A neutral V_B center in YPt3B2 [#191] (B-rich) was studied in ML-r2SCAN, where its E_form equals -0.67 eV.

A neutral V_O center in double perovskite Ca2ScSbO6 (O-rich) was studied in ML-r2SCAN, where its E_form equals 4.74 eV.

A neutral V_Te center in Bi2TaTe3 [#164] (Te-rich) was studied in ML-r2SCAN+D4, where its E_form equals 2.01 eV.

Within ML-r2SCAN, a neutral V_Ni center in Ni3In2Bi5 [#123] (Ni-rich) is found to have an E_form of 0.24 eV.

A neutral V_S center in enargite Cu3AsS4 (S-rich) was studied in ML-r2SCAN, where its E_form equals 0.91 eV.

Within ML-r2SCAN, a neutral O vacancy in Lu2Ge2O7 [C2/m] (O-rich) is found to have an E_form of 3.60 eV.

Within ML-r2SCAN, a neutral V_O center in ScCrSbO6 [#163] (O-rich) is found to have an E_form of 2.76 eV.

A neutral O vacancy in NaVO(AsO4) [P21/m] (O-rich) was studied in ML-r2SCAN+U, where its E_form equals 2.39 eV.

Within ML-r2SCAN, a neutral B vacancy in NiCo3B4 [Pm] (B-rich) is found to have an E_form of 0.33 eV.

A neutral V_In center in Rb2LiIn3S6 [#190] (In-rich) was studied in ML-r2SCAN, where its E_form equals 4.63 eV.

Within ML-r2SCAN, a neutral V_P center in GaBi4PSe2S12 [#121] (P-rich) is found to have an E_form of 2.87 eV.

A neutral V_Ca center in Ca3Sc2Sn3O12 [#230] (Ca-rich) was studied in ML-r2SCAN, where its E_form equals 10.54 eV.

A neutral V_Ni center in Ni2Sn3 [#8] (Ni-rich) was studied in ML-r2SCAN, where its E_form equals 0.69 eV.

A neutral Te vacancy in Cu4GeTe2 [Pbam] (Te-rich) was studied in ML-r2SCAN+rVV10, where its E_form equals 1.73 eV.

Within ML-r2SCAN+U, a neutral V_O center in CsCeMnO3 [#63] (O-rich) is found to have an E_form of 5.82 eV.

A neutral V_O center in Mg4Ta2O9 [#60] (O-rich) was studied in ML-PBEsol, where its E_form equals 6.51 eV.

A neutral V_Tb center in TbPt2Si [#62] (Tb-rich) was studied in ML-r2SCAN, where its E_form equals 4.19 eV.

Within ML-r2SCAN+rVV10, a neutral V_Ag center in Si3Ag2Sn3SeS16 [#87] (Ag-rich) is found to have an E_form of 1.42 eV.

Within ML-r2SCAN, a neutral Ta vacancy in Ta2Ti3OsN2 [R-3] (Ta-rich) is found to have an E_form of 3.22 eV.

Within ML-r2SCAN, a neutral Sb vacancy in YSc2Ge6SbTe12 [P-1] (Sb-rich) is found to have an E_form of 0.73 eV.

Within ML-r2SCAN, a neutral In vacancy in ZrTiCuIn [P4mm] (In-rich) is found to have an E_form of 2.50 eV.

A neutral Vac_V center in Mg14CoVO16 [#123] (V-rich) was studied in ML-r2SCAN+U, where its E_form equals 1.01 eV.

A neutral V_Na center in CsNa3PbO4 [#2] (Na-rich) was studied in ML-r2SCAN, where its E_form equals 3.86 eV.

Within ML-HSE06, a neutral V_O center in Cu3TaO4 [#82] (O-rich) is found to have an E_form of 3.85 eV.